All values below are estimates from a machine-learned model of what the named method would give, not calculations or measurements. Some random noise has been added.

In this work, the energy of segregation (dopant at the optimal interface site minus dopant in the semiconductor) for S at a site normally held by Si where amorphous Zr0.7La0.3O1.85 meets Si(001) (remark: an idealized interface; a learned potential made the glass) at the ML-r2SCAN level is -0.74 eV.
Using ML-HSE06, we find that the pair binding energy for SiGe, ordered as zinc blende (the real alloy is random) containing a single Mn interstitial and Cu at a site normally held by Si as nearest neighbours (remark: all defects neutral) is 1.87 eV.
Modelling an extra Au atom between lattice sites at the plane of contact between Pd5B2 and Si(111) (remark: an idealized interface) with ML-r2SCAN, one finds that the interface segregation energy (referenced to the dopant inside the semiconductor, negative if the best interface site attracts it) is -2.2 eV.
Next is an overlayer of Mg(0001) on CrB-type YSi(010) with an amount of O equivalent to 1/3 ML at the buried interface (remark: not checked against measurements), where ML-r2SCAN puts the impurity-modified work of separation at about 1.4 J/m².
Here the segregation energy (final minus initial energy as the dopant leaves the semiconductor interior for the best interface site) for Ga at a site normally held by Si where ScNi meets Si(001) (remark: an idealized interface) is given by ML-r2SCAN as -1.01 eV.
ML-HSE06 defect-defect binding energy for the Fe-on-In substitution and Bi at a site normally held by P side by side in InP (F-43m) (remark: all defects neutral): about 0.52 eV.
Property: total binding energy; system: a cluster of one Ga and two Zn substituted next to a vacancy in silicon (remark: all defects neutral); ML-HSE06 value: about 5.1 eV.
The ML-HSE06 result for the association energy (energy released on pairing, with all species neutral) of a defect pair in In0.5Ga0.5As, with In and Ga in alternate (001) planes (the real alloy is mostly random) with the N-on-As substitution next to Sb occupying one Ga site is about 1.6 eV.
The ML-r2SCAN data give the energy of segregation (dopant at the optimal interface site minus dopant in the semiconductor) for a single Co interstitial at the YB12/Si(110) interface (remark: an idealized interface) as about -1.0 eV.
The short answer is that the ML-r2SCAN segregation energy for VPt2 on Si(110) with substitutional C on the Si site at the interface (remark: an idealized interface) is -0.8 eV.
For the interfacial work of separation (both surfaces relaxed, impurity retained by the one that binds it more strongly) for YB6(111) (calcium hexaboride structure) coated with Sb(0001), with 12.1 atoms of P per square nanometre at the boundary (remark: not checked against measurements), the ML-r2SCAN value is 0.2 J/m2.
Going by ML-r2SCAN, the dopant segregation energy for amorphous Dy2O3 on SiGe(001) with As occupying one Si site at the interface (remark: an idealized interface; a learned potential made the glass) should be -0.8 eV.
We consider a vacancy left by a missing Se atom and Hf substituting for W in adjacent positions in the bulk 2H-WSe2 lattice, for which the ML-HSE06 pair binding strength (energy by which the neutral pair lies below its separate neutral constituents) is 0.6 eV.
The relaxed work of separation that ML-r2SCAN assigns to Na(110) on N-ended TaN(0001) (tungsten carbide structure) with 4.5e14 H atoms per square centimetre between them (remark: not checked against measurements) is 1.6 J/m².
The value we adopt for the ML-HSE06 neutral complex binding energy of SiGe (F-43m) containing Nb substituting for Ge and one Bi atom in place of a host Si atom as nearest neighbours is 1.5 eV.
Property: best-site segregation energy (interface minus semiconductor interior); system: an extra Na atom between lattice sites located at the Si(001)/Lu boundary (remark: an idealized interface); ML-r2SCAN value: about -1.3 eV.
